A fitted model's guesses for possibly hypothetical materials.

When the In₀.₃₁₂₅Al₀.₃₇₅Ga₀.₃₁₂₅Sb/Zn₀.₂₅Cd₀.₇₅Se heterojunction on a (001) InP substrate is calculated with ML-HSE06 + SOC (remark: this method failed a lab check), the electron barrier from In₀.₃₁₂₅Al₀.₃₇₅Ga₀.₃₁₂₅Sb into Zn₀.₂₅Cd₀.₇₅Se is -0.83 eV. When the Zn₀.₂₅Cd₀.₇₅Se/AlAs₀.₈₁₂₅Sb₀.₁₈₇₅ heterojunction on a (001) Zn₀.₂₅Cd₀.₇₅Se substrate is calculated with ML-HSE06 + SOC (remark: this method failed a lab check), the electron barrier from Zn₀.₂₅Cd₀.₇₅Se into AlAs₀.₈₁₂₅Sb₀.₁₈₇₅ is 0.69 eV. When the In₀.₂₅Al₀.₇₅As₀.₆₈₇₅P₀.₃₁₂₅/In₀.₅₆₂₅Ga₀.₄₃₇₅P heterojunction on a (001) GaAs₀.₃₇₅P₀.₆₂₅ substrate is calculated with ML-HSE06 + SOC (remark: this method failed a lab check), the electron barrier from In₀.₂₅Al₀.₇₅As₀.₆₈₇₅P₀.₃₁₂₅ into In₀.₅₆₂₅Ga₀.₄₃₇₅P is 0.21 eV. When Al0.9375Ga0.0625As/Zn0.5625Cd0.3125Mg0.125Se on GaAs(001) is calculated with ML-HSE06 + SOC (remark: this method failed a lab check), the electron barrier from Al₀.₉₃₇₅Ga₀.₀₆₂₅As into Zn₀.₅₆₂₅Cd₀.₃₁₂₅Mg₀.₁₂₅Se is -0.46 eV. We ran ML-HSE06 + SOC on the AlAs/GaAs₀.₃₁₂₅P₀.₆₈₇₅ heterojunction on a (001) AlAs₀.₃₁₂₅P₀.₆₈₇₅ substrate (remark: this method failed a lab check) and found that its electron barrier from AlAs into GaAs₀.₃₁₂₅P₀.₆₈₇₅ is 0.41 eV. When the GaAs/Si₀.₁₅₆₂₅Ge₀.₈₄₃₇₅ heterojunction on a (001) GaAs substrate is calculated with ML-HSE06 + SOC (remark: this method failed a lab check), the electron barrier from GaAs into Si₀.₁₅₆₂₅Ge₀.₈₄₃₇₅ is 0.03 eV. We ran ML-HSE06 + SOC on the In₀.₈₁₂₅Ga₀.₁₈₇₅As/Al₀.₀₆₂₅Ga₀.₉₃₇₅As₀.₆₂₅Sb₀.₃₇₅ heterojunction on a (001) In₀.₇₅Al₀.₂₅As substrate (remark: this method failed a lab check) and found that its electron barrier from In₀.₈₁₂₅Ga₀.₁₈₇₅As into Al₀.₀₆₂₅Ga₀.₉₃₇₅As₀.₆₂₅Sb₀.₃₇₅ is 0.47 eV. When Al0.5625Ga0.4375Sb/Al0.125Ga0.875As on In0.625Al0.375As(001) is calculated with ML-HSE06 + SOC (remark: this method failed a lab check), the electron barrier from Al₀.₅₆₂₅Ga₀.₄₃₇₅Sb into Al₀.₁₂₅Ga₀.₈₇₅As is -0.68 eV.